Properties predicted by machine learning for real and hypothetical materials:

Crystal, Space group, Case, Method, γ_surf [J/m²]
Sc4MgGa3, R-3m, (02-21) surface, ML-r2SCAN, 1.4
Sr4ZrMn3O12, P2/m, (11-2) surface, ML-r2SCAN, 1.4
Ti2GaS3, Cc, (010) surface, ML-r2SCAN, 0.5
Nb2Fe3Ru, R-3m, (01-12) surface, ML-r2SCAN, 2.7
LiAl2GeN, P3m1, (01-13) surface, ML-r²SCAN+rVV10, 1.1
TaNiAl, Cmcm, (112) surface, ML-r2SCAN, 2.5
Ag2GaInS4, I-4, (110) surface, ML-r²SCAN+rVV10, 0.7
Ba3Sr9Bi4O4Br8, C2, (20-1) surface, ML-r2SCAN, 0.4
TaNb8O, Fmmm, (021) surface, ML-r2SCAN, 2.4
Cd6InSb4At3, R3, (10-17) surface, ML-r²SCAN+rVV10, 0.3
CaPd4Al, P4/mmm, (001) surface, ML-r2SCAN, 1.2
CaHf4SiRuSe6, Pmmn, (101) surface, ML-r²SCAN+rVV10, 0.9
Ti3Ag12TeSe2O12, P21/c, (111) surface, ML-r2SCAN, 0.5
AgTiVO5, P2_1/m, (012) surface, ML-r2SCAN, 0.6
Ca2AuNbO6, P2_1/m, (10-1) surface, ML-r2SCAN, 1.0
RbInZrF6, P-31c, (2-1-14) surface, ML-r2SCAN, 0.1